{"compound": "Au4HgGe2S7", "space_group": "No. 9", "method": "ML-r2SCAN + spin-orbit coupling", "valence spin splitting [meV]": 9.18}
{"compound": "(CH4)4(HTeOF3)(HTeSO5F3)(SO4)", "space_group": "No. 1", "method": "ML-r2SCAN + spin-orbit coupling", "valence spin splitting [meV]": 3.60}
{"compound": "Y3Rb4K3Cs2Cl18", "space_group": "No. 14", "method": "ML-r2SCAN + spin-orbit coupling", "valence spin splitting [meV]": 0.00}
{"compound": "ordered Ba0.5Sr0.5CO3", "space_group": "No. 150", "method": "ML-r2SCAN + spin-orbit coupling", "valence spin splitting [meV]": 0.01}
{"compound": "V6H7CdBr2NO", "space_group": "No. 2", "method": "ML-r2SCAN + spin-orbit coupling", "valence spin splitting [meV]": 0.00}
{"compound": "GaB3H12O12", "space_group": "No. 14", "method": "ML-r2SCAN + spin-orbit coupling", "valence spin splitting [meV]": 0.00}
{"compound": "K3Na2GeAs3", "space_group": "Cmce", "method": "ML-r2SCAN + spin-orbit coupling", "valence spin splitting [meV]": 0.00}
{"compound": "FrFCl", "space_group": "No. 12", "method": "ML-r2SCAN + spin-orbit coupling", "valence spin splitting [meV]": 0.00}
{"compound": "Sr2ZrSiAg4S8", "space_group": "No. 35", "method": "ML-r2SCAN + spin-orbit coupling", "valence spin splitting [meV]": 0.00}
{"compound": "CsBeVS3", "space_group": "Cm", "method": "ML-r2SCAN + spin-orbit coupling", "valence spin splitting [meV]": 0.26}
{"compound": "C3H10Cl5Sr2Li", "space_group": "No. 2", "method": "ML-r2SCAN + spin-orbit coupling", "valence spin splitting [meV]": 0.00}
{"compound": "Co3Ca2NaRb2H16", "space_group": "No. 2", "method": "ML-r2SCAN + spin-orbit coupling", "valence spin splitting [meV]": 0.00}